Surrogate-model predictions

Within ML-HSE06, Cl on O's site next to Sb on Zn's site in wurtzite ZnO (P63mc) (remark: shallow levels aren't counted) is found to have a (+/2+) double donor level above the valence band of 2.38 eV.
A sulfur atom occupying an oxygen lattice site complexed with a calcium atom occupying a silicon lattice site in α-quartz silica (P3_221) was studied in ML-HSE06, where its association energy (positive if bound) for neutral defects equals 3.74 eV.